Estimates from a network trained on simulations (not first-principles results).

We ran ML-r²SCAN on tetragonal CuBiSe3 in I4/mmm, #139 and found that its bulk resistivity at room temperature is 87 micro-ohm cm. We ran ML-PBEsol with spin–orbit coupling on Co5InAs in P4/mmm and found that its bulk resistivity at room temperature is 30.4 micro-ohm cm. When tetragonal Hf3CoTc8O4 in I4mm, #107 is calculated with ML-GGA-PBEsol, the bulk resistivity at room temperature is 45.2 micro-ohm cm. We ran ML-r²SCAN on orthorhombic La3Ge4Si4 in Immm, #71 and found that its bulk resistivity at room temperature is 40.5 micro-ohm cm.